Surrogate-model predictions

Formula  Method  Remark  Separation work [J/m^2]
Pm-3m CoGa(110) on C2/m MgV2O6(001)  ML-estimated r²SCAN+rVV10  this method failed a lab check: work of separation  0.84
BaAg<sub>5</sub>(11-21)/MoN(11-20) interface  ML-estimated r²SCAN+rVV10  -  2.13